Dy₂Ni₃Si (dysprosium nickel silicide) in R3̄m, (202̄5) surface
functional: ML-DFT-r2SCAN
vacuum work function: 3.14 eV

Fe₂As–CdSe (0001) interface
functional: ML-r²SCAN with HSE06 band edges
remark: this method failed a lab check
Ec − EF at the interface: -0.07 eV